Properties predicted by machine learning for real and hypothetical materials (not first-principles results).

At the ML-r²SCAN level, melt-quenched amorphous Al$_2$O$_3$-SrO (molar ratio 62.6:37.4) (remark: a learned potential made the glass) shows an ε$_s$ of 9.2. According to ML-r2SCAN+U, Na$_4$CuOsO$_6$ (C2) has a predicted electronic band gap of 0.25 eV. At the ML-r2SCAN+rVV10 level, V3TaNpSr3S12 (P-6m2) shows a heat of formation of -1.66 eV per atom. According to an ML model of a dielectric-dependent hybrid+SOC, the junction between SrHfO$_3$ and LaAl$_{0.5}$Lu$_{0.5}$O$_3$ (substrate: KTaO$_3$(001)) (remark: this method failed a lab check) has a barrier height for electrons going from SrHfO$_3$ to LaAl$_{0.5}$Lu$_{0.5}$O$_3$ of 0.88 eV. According to ML-r2SCAN+rVV10, bilayer GeAs2S6 (remark: this method failed a lab check) has a work of separation of 0.262 J/m2. At the ML-HSE06 on a learned potential's paths level, S diffusing interstitially in BiAl5S6 (P21/m) (path: the easiest) shows a migration barrier of 0.90 eV. According to ML-r2SCAN+rVV10 with HSE06 band edges, ScGe(010)/Ba$_2$ZnN$_2$(001) (remark: this method failed a lab check) has an E$_c$ − E$_F$ at the interface of 0.05 eV. At the ML-r2SCAN+rVV10 with HSE06 band edges level, a tin-on-selenium substitution (Sn$_\text{Se}$) in Sr$_2$YBiSe$_5$ (P$\bar{1}$) (growth conditions most conducive to defect formation) (remark: further charges may be stable) shows an energy of defect formation with the Fermi level at the gap centre of 2.89 eV. At the ML-r2SCAN+rVV10 level, ordered CsMgSb$_{0.5}$P$_{0.5}$ (P4mm) shows a conduction-band effective mass of 0.32 m0. At the ML-HSE level, Si on Al's site in Al8As7P (F-43m) (remark: further charges may be stable) shows a (+/0) thermodynamic transition level above the valence band edge of 1.96 eV. At the ML-HSE06+SOC level, In0.5625Ga0.4375As/In0.4375Al0.5625As0.8125Sb0.1875 on AlAs0.3125Sb0.6875(001) (remark: this method failed a lab check) shows a barrier height for electrons going from In$_{0.5625}$Ga$_{0.4375}$As to In$_{0.4375}$Al$_{0.5625}$As$_{0.8125}$Sb$_{0.1875}$ of 0.65 eV. At the ML-r²SCAN level, Y$_3$Pt$_2$Zr$_2$ (Cmmm) shows a heat of formation of -0.72 eV per atom. According to ML-HSE, melt-quenched amorphous Se$_{73}$Ge$_{27}$ (remark: a learned potential made the glass) has a predicted energy gap excluding band tails of 2.38 eV. At the ML-r2SCAN+rVV10 with HSE06 band edges level, mercury on the cesium site (Hg$_\text{Cs}$) in CsHoHgTe$_3$ (Cmcm) (remark: further charges may be stable; 4f levels left out) shows a (0/-) thermodynamic transition level above the valence band edge of 0.56 eV. According to ML-r2SCAN+rVV10, Sr$_3$Sn$_2$ (P4$_3$2$_1$2) has a modulus of rigidity (G) of 21.8 GPa. At the ML-r²SCAN level, AlSb(001) covered by TaMoN shows an interfacial energy per unit area (γ$_{int}$) of 0.31 J/m2.